Estimated by a model fitted to DFT

Task: estimate the estimated r²SCAN+rVV10 result for the hexagonal technetium(0001)/cubic FeNi3(111) interface.
Answer: work of separation 4.8 J/m²

Task: estimate the estimated r²SCAN+rVV10 result for the tetragonal calcium hydride iodide (001)/cubic zinc selenide (100) interface.
Answer: work of separation 0.3 J/m²

Q: What does estimated r²SCAN+rVV10 give for the cubic PrPt2(100)/rhombohedral NaHoS2(10-14) interface (remark: this method failed a lab check: work of separation)?
A: The work of separation is 1.4 J/m².

Task: estimate the estimated r²SCAN+rVV10 result for F-43m CuI(110) on Pnma YCuS2(100).
Answer: work of separation 0.3 J/m²

Task: estimate the estimated r²SCAN+rVV10 result for the rhombohedral RbLaSe2(10-14)/tetragonal magnesium hydride (100) interface.
Answer: work of separation 0.6 J/m²

Task: estimate the estimated r²SCAN+rVV10 result for a gold(111) coating on lithium phosphate (010) (remark: this method failed a lab check: a work of adhesion's change between two substrates).
Answer: work of separation 0.6 J/m²

Task: estimate the estimated r²SCAN+rVV10 result for the tetragonal Cr5B3(101)/cubic YRh2(110) interface.
Answer: work of separation 4.8 J/m²

Task: estimate the estimated r²SCAN+rVV10 result for Pnnm PtGe2(110) on P63/mmc Ti3Al(10-10).
Answer: work of separation 3.4 J/m²

Q: What does estimated r²SCAN+rVV10 give for the cubic TiRe(100)/monoclinic scandium niobate (11-1) interface (remark: this method failed a lab check: work of separation)?
A: The work of separation is 2.3 J/m².

Task: estimate the estimated r²SCAN+rVV10 result for Im-3m Ta(110) on Immm Nb3B4(101).
Answer: work of separation 6.4 J/m²

Task: estimate the estimated r²SCAN+rVV10 result for the cubic Pd16S7(110)/cubic copper(100) interface.
Answer: work of separation 3 J/m²

Task: estimate the estimated r²SCAN+rVV10 result for the cubic ScNi2(110)/cubic dirhodium phosphide (110) interface.
Answer: work of separation 4.1 J/m²